{"compound": "In0.375Al0.1875Ga0.4375As/GaP0.6875Sb0.3125 heterojunction, (110) orientation, at the in-plane lattice constant of GaAs", "method": "ML-HSE06 with spin–orbit coupling", "remark": "this method failed a lab check", "electron barrier from the first layer into the second [eV]": 0.38}
{"compound": "In0.3125Al0.6875As0.0625P0.9375/In0.375Al0.5Ga0.125P heterojunction, (110) orientation, at the in-plane lattice constant of InP", "method": "ML-HSE06 with spin–orbit coupling", "remark": "this method failed a lab check", "electron barrier from the first layer into the second [eV]": 0.01}
{"compound": "ZnSe0.6875Te0.3125/ZnS0.5Se0.25Te0.25 heterojunction, (001) orientation, at the in-plane lattice constant of GaAs", "method": "ML-HSE06 with spin–orbit coupling", "remark": "this method failed a lab check", "electron barrier from the first layer into the second [eV]": 0.02}
{"compound": "InAs0.9375Sb0.0625/Hg0.4375Cd0.5625Se heterojunction, (001) orientation, at the in-plane lattice constant of GaSb", "method": "ML-HSE06 with spin–orbit coupling", "remark": "this method failed a lab check", "electron barrier from the first layer into the second [eV]": -0.11}
{"compound": "In0.1875Ga0.8125Sb/GaAs0.875Sb0.125 on In0.625Ga0.375P(001)", "method": "ML-HSE06 with spin–orbit coupling", "remark": "this method failed a lab check", "electron barrier from the first layer into the second [eV]": -0.22}
{"compound": "In0.9375Al0.0625As0.75Sb0.25/In0.5625Al0.4375As heterojunction, (001) orientation, at the in-plane lattice constant of GaSb", "method": "ML-HSE06 with spin–orbit coupling", "remark": "this method failed a lab check", "electron barrier from the first layer into the second [eV]": 0.40}
{"compound": "In0.5625Ga0.4375As/In0.25Al0.75As heterojunction, (001) orientation, at the in-plane lattice constant of GaAs", "method": "ML-HSE06 with spin–orbit coupling", "remark": "this method failed a lab check", "electron barrier from the first layer into the second [eV]": 0.61}
{"compound": "In0.5Al0.1875Ga0.3125P/InAs heterojunction, (001) orientation, at the in-plane lattice constant of AlAs0.625Sb0.375", "method": "ML-HSE06 with spin–orbit coupling", "remark": "this method failed a lab check", "electron barrier from the first layer into the second [eV]": -0.82}
{"compound": "ZnTe/In0.125Al0.125Ga0.75Sb heterojunction, (001) orientation, at the in-plane lattice constant of InAs", "method": "ML-HSE06 with spin–orbit coupling", "remark": "this method failed a lab check", "electron barrier from the first layer into the second [eV]": -0.56}
{"compound": "Hg0.5625Mg0.4375S/AlSb heterojunction, (001) orientation, at the in-plane lattice constant of InP", "method": "ML-HSE06 with spin–orbit coupling", "remark": "this method failed a lab check", "electron barrier from the first layer into the second [eV]": 1.02}
{"compound": "InAs/Hg0.0625Zn0.9375Se0.9375Te0.0625 heterojunction, (110) orientation, at the in-plane lattice constant of Ge", "method": "ML-HSE06 with spin–orbit coupling", "remark": "this method failed a lab check", "electron barrier from the first layer into the second [eV]": 0.60}
{"compound": "Al0.625Ga0.375As0.9375P0.0625/Al0.75Ga0.25As heterojunction, (001) orientation, at the in-plane lattice constant of InP", "method": "ML-HSE06 with spin–orbit coupling", "remark": "this method failed a lab check", "electron barrier from the first layer into the second [eV]": 0.00}
{"compound": "In0.25Ga0.75As0.0625Sb0.9375/In0.5Al0.5As heterojunction, (001) orientation, at the in-plane lattice constant of AlSb", "method": "ML-HSE06 with spin–orbit coupling", "remark": "this method failed a lab check", "electron barrier from the first layer into the second [eV]": -0.11}
{"compound": "In0.25Ga0.75As0.125Sb0.875/AlSb heterojunction, (001) orientation, at the in-plane lattice constant of InAs", "method": "ML-HSE06 with spin–orbit coupling", "remark": "this method failed a lab check", "electron barrier from the first layer into the second [eV]": 0.63}
{"compound": "In0.8125Al0.1875Sb/Al0.8125Ga0.1875As0.1875Sb0.8125 heterojunction, (001) orientation, at the in-plane lattice constant of InAs", "method": "ML-HSE06 with spin–orbit coupling", "remark": "this method failed a lab check", "electron barrier from the first layer into the second [eV]": 0.34}
{"compound": "Ge0.875Sn0.125/In0.5Al0.5P heterojunction, (001) orientation, at the in-plane lattice constant of Ge", "method": "ML-HSE06 with spin–orbit coupling", "remark": "this method failed a lab check", "electron barrier from the first layer into the second [eV]": 0.16}
{"compound": "In0.5625Ga0.4375As0.125P0.875/Ge heterojunction, (110) orientation, at the in-plane lattice constant of Si0.0625Ge0.9375", "method": "ML-HSE06 with spin–orbit coupling", "remark": "this method failed a lab check", "electron barrier from the first layer into the second [eV]": -0.12}
{"compound": "GaSb/In0.125Ga0.875Sb on In0.75Al0.25As(001)", "method": "ML-HSE06 with spin–orbit coupling", "remark": "this method failed a lab check", "electron barrier from the first layer into the second [eV]": -0.11}
{"compound": "Al0.5Ga0.5As/In0.25Al0.3125Ga0.4375As on In0.375Ga0.625As(001)", "method": "ML-HSE06 with spin–orbit coupling", "remark": "this method failed a lab check", "electron barrier from the first layer into the second [eV]": -0.31}
{"compound": "In0.6875Al0.25Ga0.0625As/GaSb on GaSb(001)", "method": "ML-HSE06 with spin–orbit coupling", "remark": "this method failed a lab check", "electron barrier from the first layer into the second [eV]": 0.60}
{"compound": "In0.875Ga0.125As0.125P0.875/MgS heterojunction, (110) orientation, at the in-plane lattice constant of InAs", "method": "ML-HSE06 with spin–orbit coupling", "remark": "this method failed a lab check", "electron barrier from the first layer into the second [eV]": 1.00}
{"compound": "Zn0.9375Mg0.0625Te/AlAs heterojunction, (001) orientation, at the in-plane lattice constant of CdSe0.875Te0.125", "method": "ML-HSE06 with spin–orbit coupling", "remark": "this method failed a lab check", "electron barrier from the first layer into the second [eV]": -0.67}
{"compound": "Al0.4375Ga0.5625As0.3125P0.6875/In0.0625Ga0.9375P on GaAs0.8125P0.1875(001)", "method": "ML-HSE06 with spin–orbit coupling", "remark": "this method failed a lab check", "electron barrier from the first layer into the second [eV]": 0.03}
{"compound": "Al0.5Ga0.5As0.625P0.375/In0.3125Al0.6875P heterojunction, (001) orientation, at the in-plane lattice constant of AlAs0.75P0.25", "method": "ML-HSE06 with spin–orbit coupling", "remark": "this method failed a lab check", "electron barrier from the first layer into the second [eV]": -0.21}
{"compound": "Si0.625Ge0.375/Hg0.3125Zn0.6875S0.375Se0.625 heterojunction, (001) orientation, at the in-plane lattice constant of Si0.5Ge0.5", "method": "ML-HSE06 with spin–orbit coupling", "remark": "this method failed a lab check", "electron barrier from the first layer into the second [eV]": -0.28}
{"compound": "Zn0.5625Cd0.4375Se/Hg0.4375Cd0.5625S heterojunction, (110) orientation, at the in-plane lattice constant of In0.125Ga0.875As", "method": "ML-HSE06 with spin–orbit coupling", "remark": "this method failed a lab check", "electron barrier from the first layer into the second [eV]": -0.79}
{"compound": "In0.25Al0.1875Ga0.5625P/GaAs heterojunction, (001) orientation, at the in-plane lattice constant of GaP0.875Sb0.125", "method": "ML-HSE06 with spin–orbit coupling", "remark": "this method failed a lab check", "electron barrier from the first layer into the second [eV]": -0.06}
{"compound": "CdTe/Cd0.625Mg0.375Te heterojunction, (110) orientation, at the in-plane lattice constant of CdTe", "method": "ML-HSE06 with spin–orbit coupling", "remark": "this method failed a lab check", "electron barrier from the first layer into the second [eV]": 0.31}
{"compound": "Si0.09375Ge0.90625/Al0.9375Ga0.0625As0.8125Sb0.1875 heterojunction, (110) orientation, at the in-plane lattice constant of Si0.21875Ge0.78125", "method": "ML-HSE06 with spin–orbit coupling", "remark": "this method failed a lab check", "electron barrier from the first layer into the second [eV]": -0.19}
{"compound": "In0.25Ga0.75P/In0.125Al0.875As0.9375P0.0625 heterojunction, (001) orientation, at the in-plane lattice constant of GaAs", "method": "ML-HSE06 with spin–orbit coupling", "remark": "this method failed a lab check", "electron barrier from the first layer into the second [eV]": -0.09}
{"compound": "GaAs0.0625Sb0.9375/In0.0625Ga0.9375As heterojunction, (001) orientation, at the in-plane lattice constant of GaAs", "method": "ML-HSE06 with spin–orbit coupling", "remark": "this method failed a lab check", "electron barrier from the first layer into the second [eV]": -0.25}
{"compound": "MgS0.5Te0.5/Al0.25Ga0.75P0.6875Sb0.3125 heterojunction, (110) orientation, at the in-plane lattice constant of AlSb", "method": "ML-HSE06 with spin–orbit coupling", "remark": "this method failed a lab check", "electron barrier from the first layer into the second [eV]": -0.96}